Surrogate-model predictions

## CoSi (100) (P213)/Bi4Se3 (0001) (R-3m)
surrogate r2SCAN+rVV10 results
interface separation energy: 0.9 J m-2